A fitted model's guesses for materials that may not exist:

When tetragonal Y₅Cu₂Ni₇As₈ (I-42m) is calculated with ML-r²SCAN, the reflectance (450 nm) is 42.1 %.
When hexagonal ordered Sc₂Sn₀.₅Ge₀.₅N (P-6m2) is calculated with ML-r²SCAN, the net magnetic moment is 0.001 μB per atom.
We ran ML-r²SCAN on BiFeSeO6 (P-31c) and found that its distance to the next valence band is 0.511 eV.
When La4Ti2ReO12 (R-3) is calculated with ML-r2SCAN+U, the distance to the next conduction band of its spin is 0.03 eV.
We ran ML-r²SCAN on Ta14S5 (Pnma) and found that its Young's modulus is 233 GPa.
When tetragonal La₂BiRuO₆ (P-42₁m) is calculated with ML-r²SCAN, the gap slope with pressure is -8 meV/GPa.
When tetragonal Sc₂Ni₂Sn₂B₁₃C₄ (P4/mmm) is calculated with ML-r²SCAN, the states at Fermi level with spin-orbit coupling is 0.162 per eV per atom.
We ran ML-HSE on trigonal Na₄LaSiSbIrO₁₁ (P-31c) and found that its reflectance below the gap is 0.115.
We ran ML-r²SCAN on cubic Zr₈Co₂Ru (F-43m) and found that its elastic constant (C12) is 87 GPa.
When monoclinic C₇H₄ORu₂ (P2₁) is calculated with ML-r2SCAN + spin-orbit coupling, the conduction spin splitting is 0.7 meV.
When orthorhombic Ba₆Mg₅Co (Cmmm) is calculated with ML-r²SCAN, the Debye temperature is 168 K.
We ran ML-r2SCAN shifted to the HSE06 gap on monoclinic SrAg₂SiTe₂S₂ (C2) and found that its efficiency of an ideal solar cell 0.5 μm thick by direct absorption is 9.6 %.
When hexagonal BaPtZnGa₂ (P-6m2) is calculated with ML-r²SCAN, the interband ε2 (1 eV) is 32.3.
When cubic Ir₇Ga (Fm-3m) is calculated with ML-r²SCAN, the elastic constant (C12) is 240 GPa.
When monoclinic ordered K₀.₅Rb₀.₅UTl₃O₅ (Cm) is calculated with ML-r²SCAN, the largest longitudinal d is 9.3 pC/N.
When K5TbMo4O16 (I41/a) is calculated with ML-HSE (remark: 4f levels left out), the predicted least direct gap is 5.50 eV.
We ran ML-r2SCAN+U+rVV10 shifted to the HSE06 gap on monoclinic C₆H₁₃Cl₂Al₂NO₁₁ (Cc) and found that its onset of direct absorption at 10 per μm is 6.81 eV.
We ran ML-r²SCAN on tetragonal Na₂CN₂ (I4/mmm) and found that its vibrational free energy (298 K) is 55 meV/atom.
When hexagonal LaPtSb (P6₃/mmc) is calculated with ML-r2SCAN+rVV10, the interband ε2 (5 eV) is 9.2.
We ran ML-r²SCAN on Ag2GaSi2 (Cmmm) and found that its interband ε2 (0.75 eV) is 42.4.
When trigonal Hf₄CRhIn₂ (P-3m1) is calculated with ML-r²SCAN, the bulk over shear modulus is 2.04.
We ran ML-r2SCAN, against HSE06's band edges on interstitial Fe in Y2W3O12 (R-3c) and found that its defect's deepest level, from the nearer band edge is 2.27 eV.
We ran ML-r2SCAN+rVV10 on an orthorhombic YGe₃(001)/L10 MnPt(001) junction and found that its contact potential is -0.54 eV.
When orthorhombic YbCe₂Ga₆Ge₃ (Ima2) is calculated with ML-r²SCAN, the states at the Fermi level is 0.517 per eV per atom.
We ran ML-r²SCAN on orthorhombic Ba₄GaSi₃ (Pmm2) and found that its volume is 33.4 Å³ per atom.
We ran ML-r2SCAN+rVV10 shifted to the HSE06 gap on tetragonal LiTl₂Cd₆Br₁₅ (I4/mcm) and found that its refractive index at 589 nm (across c) is 2.10.
When tetragonal Rb₂Mg₁₉Te₂₀ (P-4m2) is calculated with ML-r2SCAN+rVV10, the volume is 33.8 Å³ per atom.
We ran ML-r2SCAN + spin-orbit coupling on monoclinic CaAl₂O₄ (C2) and found that its valence spin splitting is 0.09 meV.
When rhombohedral BaGa₂O(BO₃)₂ (R32) is calculated with ML-r²SCAN, the electron mass (in the ab plane) is 0.53 m_e.
We ran ML-r2SCAN+U on trigonal Ba₂AlCr₂F₁₁ (P3₂) and found that its transverse sound speed is 2.30 km/s.
When Pm-3m YbIn(110) on R-3m As(0001) is calculated with ML-r2SCAN+rVV10, the contact potential is -0.92 eV.
We ran ML-r2SCAN+rVV10 and r2SCAN on orthorhombic K₂SrCdSb₂ (Pmc2₁) and found that its largest longitudinal e is 0.48 C/m².